Q: What does ML-r2SCAN give for Nb3BaO6 [P6_322, hexagonal]?
A: The energy of formation is -2.83 eV/atom.

Q: What does ML-r2SCAN give for CsNa2F3 [I4/mmm]?
A: The hole mass is 3.8 m_e.

Q: What does ML-r2SCAN give for Pt3Si on InAlP2(001)?
A: The interface energy is 0.26 J/m².

Q: What does ML-r2SCAN give for Y2TiO3(O2)2 [Cmc21] (at 300 K)?
A: The isotopically pure lattice thermal conductivity is 3.9 W/(m K).

Q: What does ML-r2SCAN give for a neutral Zr vacancy in ZrPd2 [Cmcm] (Zr-rich)?
A: The defect formation energy is 3.38 eV.

Q: What does ML-HSE06 on a learned potential's paths give for oxygen vacancy (V_O) diffusion in WRb2O4 [I4/mmm, tetragonal] (ion charge: -2, path: the easiest)?
A: The migration barrier is 0.68 eV.

Task: estimate the ML-r2SCAN result for ZrGe on α-Ga2O3(0001).
Answer: interface energy -3.05 J/m²

Task: estimate the ML-r2SCAN result for TiSi3C4 [P6_3/mmc, hexagonal].
Answer: estimated band gap 0.00 eV